* Rb2Li6Pr3Cl3O11 (Cc), Cl vacancy: ML-r2SCAN+rVV10 with HSE06 band edges (remark: further charges may be stable; 4f levels left out) (+/0) thermodynamic transition level above the valence band edge 2.94 eV
* tetragonal Cs3BP2 (P4/nmm), native phosphorus interstitial: ML-hybrid DFT (HSE06) (remark: further charges may be stable) (+/0) thermodynamic transition level above the valence band edge 0.37 eV
* monoclinic SrO2 (C2/c), fluorine on the oxygen site: ML-r2SCAN with HSE06 band edges (remark: further charges may be stable) (+/0) thermodynamic transition level above the valence band edge 1.16 eV
* BaAg4S3 (Cmcm), Mg on Ag's site: ML-r2SCAN with HSE06 band edges (remark: further charges may be stable) (+/0) thermodynamic transition level above the valence band edge 1.00 eV
* monoclinic Ag2Ge3P3 (C2/m), phosphorus monovacancy: ML-hybrid DFT (HSE06) (remark: further charges may be stable) (+/0) thermodynamic transition level above the valence band edge 0.12 eV
* monoclinic ScNbO4 (P2/c), carbon on the oxygen site: ML-hybrid DFT (HSE06) (remark: further charges may be stable) (+/0) thermodynamic transition level above the valence band edge 3.21 eV
* In2Si2O7 (C2/m), F on O's site: ML-r2SCAN with HSE06 band edges (remark: further charges may be stable) (+/0) thermodynamic transition level above the valence band edge 4.45 eV
* monoclinic SnTeS4 (P2/m), native tin interstitial: ML-r2SCAN with HSE06 band edges (remark: further charges may be stable) (+/0) thermodynamic transition level above the valence band edge 1.10 eV
* rhombohedral ordered ZnTe0.25Se0.75 (R3m), aluminum on the zinc site: ML-r2SCAN+rVV10 with HSE06 band edges (remark: further charges may be stable) (+/0) thermodynamic transition level above the valence band edge 1.47 eV
* orthorhombic Cd2ZnSe3 (Imm2), indium on the cadmium site: ML-r2SCAN+rVV10 with HSE06 band edges (remark: further charges may be stable) (+/0) thermodynamic transition level above the valence band edge 1.70 eV
* triclinic ZnTaO3F (P-1), europium on the zinc site: ML-r2SCAN with HSE06 band edges (remark: further charges may be stable) (+/0) thermodynamic transition level above the valence band edge 3.79 eV
* tetragonal BiVO4 (I4_1/a), native oxygen interstitial: ML-hybrid DFT (HSE06) (remark: further charges may be stable) (+/0) thermodynamic transition level above the valence band edge 0.85 eV